{"compound": "rhombohedral boracic acid", "space_group": "R-3c", "method": "ML-r²SCAN", "Debye temperature ΘD based on the mean phonon frequency ⟨ω⟩ [K]": 2077}
{"compound": "KZn4As3", "space_group": "P4/mmm", "method": "ML-r²SCAN", "Debye temperature ΘD based on the mean phonon frequency ⟨ω⟩ [K]": 241}
{"compound": "monoclinic CuHgTmSe₃", "space_group": "Cm", "method": "ML-r2SCAN+rVV10", "Debye temperature ΘD based on the mean phonon frequency ⟨ω⟩ [K]": 229}
{"compound": "cubic Zr₆Ni₁₆Sn₇", "space_group": "Fm-3m", "method": "ML-r²SCAN", "Debye temperature ΘD based on the mean phonon frequency ⟨ω⟩ [K]": 316}
{"compound": "hexagonal La₆RuHf₂", "space_group": "P-62m", "method": "ML-r²SCAN", "Debye temperature ΘD based on the mean phonon frequency ⟨ω⟩ [K]": 154}
{"compound": "orthorhombic Ni₂TeS", "space_group": "Pca2₁", "method": "ML-r²SCAN", "Debye temperature ΘD based on the mean phonon frequency ⟨ω⟩ [K]": 342}
{"compound": "tetragonal Ac₂Se₃", "space_group": "I4₁/a", "method": "ML-r²SCAN", "Debye temperature ΘD based on the mean phonon frequency ⟨ω⟩ [K]": 204}
{"compound": "Fr3BAs2", "space_group": "P1", "method": "ML-r2SCAN+rVV10", "Debye temperature ΘD based on the mean phonon frequency ⟨ω⟩ [K]": 284}